ML-HSE06 gives a (111)-oriented Ba$_2$P$_6$O$_{15}$(TeO$_3$)$_2$ surface in C2/m (from the bulk band edges) an ionisation energy of 8.31 eV.
ML-r2SCAN predicts that a (001)-oriented Gd$_4$HfO$_8$ surface in C2/m (from the bulk band edges) has an ionisation energy of 5.96 eV.